These calculated values have been blurred a little, so none is exact

Calculations on the Ge_Al-H_i pair in α-Al2O3 (R-3c) with approximate HSE06 yield a fixed-charge binding energy for Ge_Al(+1) + H_i(-1) → Ge_Al–H_i(0) of 1.73 eV. With approximate HSE06, we obtain for the nearest-neighbour configuration of the S_P substitutional defect and Te at a site normally held by P in zinc-blende GaP an equilibrium binding energy at the valence band's top of -0.26 eV. Calculations on N on C's site next to S on C's site in 4H-SiC (P63mc) with approximate HSE06 yield a binding energy (positive if they attract) (N_C(+1) + S_C(0) + e⁻ → N_C–S_C(0)) of 0.47 eV. Calculations on F on Te's site next to a vacancy of Cd in zinc-blende CdTe with approximate HSE06 yield a binding energy of the -1 complex of 0.98 eV. Calculations on interstitial Pt diffusion in InGaAs2 (P-4m2) (ordered zinc-blende, charge +1, unpaired electrons: 1) with approximate HSE06 (remark: The search reached its limit of time before it had tried every likely hop, so a lower path is likelier than usual) yield a hopping barrier for long-range diffusion (at least along [1 -1 0]) of 0.69 eV. Calculations on Br migration by the interstitial mechanism in WSe2 (P63/mmc) (bulk 2H, charge +1) with approximate r2SCAN yield a migration energy (within the (0 0 1) plane) of 0.7 eV. Calculations on As on interstitial sites [0] in germanium (unpaired electrons: 1) with approximate HSE06 yield a migration enthalpy (in all three dimensions) of 0.14 eV. Calculations on the N_O substitutional defect in the first coordination shell of Ca at a site normally held by Ga in β-Ga2O3 with approximate HSE06 yield a binding energy of the +3 complex of 1.15 eV. Calculations on B(i) with charge -1 in Si2N2O (Cmc21) (orthorhombic) with approximate HSE06 yield a migration barrier (within the (0 0 1) plane) of 3.59 eV. With approximate HSE06, we obtain for the V_N-V_Si complex in β-Si3N4 (remark: v_N–v_Si(-4) may not be converged; at or just beyond a band edge in HSE06) a transition level above valence band (-3/-4) of 6.22 eV. Calculations on magnesium on the hafnium site next to an extra, interstitial lithium atom in monoclinic HfO2 (P21/c) with approximate HSE06 (remark: the host may rearrange around Mg_Hf–Li_i(+1)) yield a binding energy associated with Mg_Hf(0) + Li_i(+1) → Mg_Hf–Li_i(+1) of 0.27 eV. With approximate HSE06, we obtain for the nearest-neighbour configuration of the O vacancy and the O vacancy in zircon, ZrSiO4 a transition level below conduction band (+4/+1) of 3.55 eV. Calculations on interstitial O next to interstitial O in alpha-quartz SiO2 (P3221) with approximate HSE06 yield a stabilization energy of the pair in O_i(-1) + O_i(0) → O_i–O_i(-1) of 1.93 eV. With approximate HSE06, we obtain for Mn at a site normally held by Ga with a single B atom replacing Ga as its nearest neighbour in wurtzite GaN a defect-pair binding energy for B_Ga(0) + Mn_Ga(+2) → B_Ga–Mn_Ga(+2) of 0.3 eV. With approximate HSE06, we obtain for the nearest-neighbour pair of a single Mg atom replacing Al and the B_Al substitutional defect in wurtzite AlN a binding energy evaluated at the valence band's top of 0.41 eV. Calculations on Al on B's site next to C on B's site in h-BN (P63/mmc) with approximate HSE06 yield a binding energy (positive if they attract) (Al_B(0) + C_B(0) → Al_B–C_B(0)) of -0.03 eV. With approximate r2SCAN, we obtain for interstitially diffusing B [+3] in ZrO2 (P42/nmc) (tetragonal) (remark: With this defect the whole of the smaller supercell can distort from the tetragonal structure, and fall in r2SCAN by 0.2 eV) an activation energy for migration (within the (0 0 1) plane) of 1.2 eV. With approximate HSE06, we obtain for C substituting for As adjacent to the As vacancy in zinc-blende AlAs (F-43m) an energy released by the reaction C_As(-1) + v_As(+3) → C_As–v_As(+2) of 1.23 eV. With approximate r2SCAN, we obtain for vacancy-mediated F_O (V_O partner) with charge +1 in rutile GeO2 a long-range migration barrier (in all three dimensions) of 3.83 eV. Calculations on La on interstitial sites in the +3 charge state in TiO2 (P42/mnm) (rutile) with approximate r2SCAN (remark: The r2SCAN search in the smaller supercell gave a path whose top lies 0.3 eV above this path's highest saddle in that same cell; r2SCAN's barrier changed by -0.38 eV from the smaller supercell to the larger, so it may not be converged in the cell's size; In r2SCAN a form with the displaced host atom further from the guest, or the host further rearranged, lies up to 0.7 eV below the lowest compact form) yield a migration barrier (in all three dimensions) of 1.84 eV. Calculations on mobile interstitial Zn with charge +2 in YOF (R-3m) (rhombohedral) with approximate r2SCAN yield an energy barrier for diffusion (excluding formation) (within the (0 0 1) plane) of 2.47 eV. With approximate HSE06, we obtain for an In vacancy beside Zr at an In site in bixbyite In2O3 (remark: Zr_In–v_In(+2) can rearrange into a lower defect; the host may rearrange around Zr_In–v_In(+2); v_In(+2) can rearrange into a lower defect; the host may rearrange around v_In(+2)) a binding energy at E_F = the host's own trapped hole's level of -0.37 eV. Calculations on the Cl_S-Cl_S complex in bulk 2H-WS2 with approximate HSE06 yield a transition level for 0/-1 relative to the VBM of 1.03 eV. With approximate HSE06, we obtain for the P_Si-V_Si complex in silicon a binding energy (Fermi level at the valence band's top) of 0.49 eV. Calculations on the nearest-neighbour pair of a vacancy on the Ga sublattice and B occupying one Ga site in zinc-blende GaAs with approximate HSE06 (remark: B_Ga–v_Ga can rearrange into a lower defect) yield a (0/-1) level measured from the valence band maximum of 0.4 eV. Calculations on S on interstitial sites in the -2 charge state in ZnTe (F-43m) (zinc-blende) with approximate HSE06 yield a migration barrier (in all three dimensions) of 0.67 eV. Calculations on boron replacing a germanium atom paired with a B_Si substitution in zinc-blende SiGe (F-43m) (an ordered alloy) with approximate HSE06 (remark: B_Si(-1) can rearrange into a lower defect) yield a binding energy with the Fermi level at the conduction band's bottom of -0.8 eV. With approximate HSE06, we obtain for mobile interstitial Be with charge +2 in ZnSe (zinc-blende) a hopping barrier for long-range diffusion (in all three dimensions) of 1.5 eV. Calculations on the O vacancy paired with the Sr-on-Hf substitution at nearest-neighbour distance in Hf0.5Zr0.5O2 in hafnia's polar orthorhombic form, with Hf and Zr in alternate (001) planes with approximate HSE06 (remark: the host may rearrange around Sr_Hf–v_O(+2)) yield a ε(+2/0) − E_V of 0.7 eV. With approximate HSE06, we obtain for Al on Zn's site next to Al on Zn's site in InGaZnO4 (P2/m) (an ordered alloy) a binding energy (positive if they attract) (between neutral defects) of -0.41 eV. Calculations on the Mg monovacancy and N occupying one O site on neighbouring sites in rock-salt MgO with approximate HSE06 (remark: N_O–v_Mg can rearrange into a lower defect) yield a E_C − ε(+1/-1) of 4.24 eV. Calculations on B occupying one Si site in the first coordination shell of the O vacancy in hafnon (HfSiO4) with approximate HSE06 yield a +2/+1 level relative to the VBM of 0.07 eV.